Surrogate-model predictions:

Compound  Space group  Case  Theory  Remark  Result
Pb4Sn3IrO13(001) slab  Pnma, no. 62  -  ML-RPBE  -  adsorption energy of atomic nitrogen at the GGA-RPBE level 2.0 eV
two-layer MoCu2Se4 slab  -  -  ML-r²SCAN+rVV10  this method failed a lab check  work of adhesion (W_ad) 0.32 J m-2
hafnium metal  P6_3/mmc, no. 194  isolated Ni solute atom  ML-r2SCAN meta-GGA  -  solution energy relative to the elemental solute 0.7 eV
Mg5Ni3O8  R-3m  -  ML-r²SCAN+U  -  compression modulus 182 GPa